Estimated by a model fitted to DFT

surrogate r2SCAN+rVV10 gives cubic Co2MnSi(111)/tetragonal MnAl(001) a separation work of 4.6 J/m^2. surrogate r2SCAN+rVV10 predicts that P63/mmc Ru(10-10) on I4/mcm Ta2Si(101) has a separation work of 5.2 J/m^2. surrogate r2SCAN+rVV10 predicts that rhombohedral MgPdF6(0001)/rhombohedral Ga2O3(0001) has a separation work of 1 J/m^2. surrogate r2SCAN+rVV10 gives cubic PbSe(100)/cubic PbS(110) a separation work of 0.4 J/m^2. surrogate r2SCAN+rVV10 predicts that hexagonal MoS2(0001)/orthorhombic YFeO3(110) has a separation work of 0.4 J/m^2. surrogate r2SCAN+rVV10 gives tetragonal MoO2(100)/foordite SnNb2O6(100) (remark: this method failed a lab check: work of separation) a separation work of 0.6 J/m^2. surrogate r2SCAN+rVV10 gives hexagonal VB2(10-11)/B2 TbMg(100) a separation work of 3.2 J/m^2. surrogate r2SCAN+rVV10 predicts that Pnma CsPbBr3(010) on Fm-3m RbI(100) has a separation work of 0.3 J/m^2.